Task: estimate the ML-r²SCAN+rVV10 with HSE06 band edges result for 1L-Sb2Te3 contacted by Ag(111) (remark: this method failed a lab check).
Answer: electron barrier -0.3 eV

Q: What does ML-r²SCAN+rVV10 with HSE06 band edges give for 1L-α-In2Se3 (tetrahedral In down) contacted by Ru(10-11) (remark: this method failed a lab check)?
A: The electron barrier is 0.3 eV.

Task: estimate the ML-r²SCAN+rVV10 with HSE06 band edges result for monolayer ZrSe2 on Ir(110) (remark: this method failed a lab check).
Answer: electron barrier 0.5 eV

Q: What does ML-r²SCAN+rVV10 with HSE06 band edges give for 1L-arsenene contacted by Cd(0001) (remark: this method failed a lab check)?
A: The electron barrier is 0.5 eV.

Q: What does ML-r²SCAN+rVV10 with HSE06 band edges give for 1L-WSi2N4 contacted by Au(111) (remark: this method failed a lab check)?
A: The electron barrier is 1.6 eV.

Task: estimate the ML-r²SCAN+rVV10 with HSE06 band edges result for 1L-Bi2Se3 contacted by AuIn2(111) (remark: this method failed a lab check).
Answer: electron barrier -0.9 eV

Task: estimate the ML-r²SCAN+rVV10 with HSE06 band edges result for 1L-WSi2N4 contacted by VTe2 (remark: this method failed a lab check).
Answer: electron barrier 1.8 eV

Q: What does ML-r²SCAN+rVV10 with HSE06 band edges give for 1L-SnS2 contacted by PdBi2 (remark: this method failed a lab check)?
A: The electron barrier is 0.2 eV.